# Neural-network predictions for real and hypothetical materials

| compound | symmetry | method | remark | result |
|---|---|---|---|---|
| ML zirconium trisulfide supported on platinum(111) | - | ML-r²SCAN+rVV10 | - | ideal work of separation (unrelaxed) 1.41 J/m^2 |
| NdHf2Al3C3Sn2 | P6_3/mmc, No. 194 | ML-r2SCAN | - | bulk modulus B 120 GPa |
| RbSc2AgS4 | Cmcm, No. 63 | ML-r²SCAN+rVV10 | - | predicted band gap 1.23 eV |
| barium fluoride (111) on titanium dioxide (100) (P4_2/mnm) | - | ML-r²SCAN+rVV10 | this method failed a lab check | ideal work of separation 0.67 J/m^2 |
| Mg5BeAs4 | Pmmn | ML-r²SCAN+rVV10 | - | bulk modulus B 60 GPa |
| La3Bi2Ni2O4(103) surface | I4/mmm, No. 139 | ML-r²SCAN+rVV10 | - | electron work function 3.42 eV |
| VCoSi on ZnTe(110) | - | ML-r²SCAN with HSE06 band edges | this method failed a lab check | Schottky barrier height for electrons 1.04 eV |
| InP0.375As0.625/In0.4375Al0.5Ga0.0625As0.1875Sb0.8125 heterojunction on a (001) In0.125Al0.875Sb substrate | - | ML-HSE06 with spin–orbit coupling | this method failed a lab check | conduction-band edge of In0.4375Al0.5Ga0.0625As0.1875Sb0.8125 above that of InAs0.625P0.375 0.92 eV |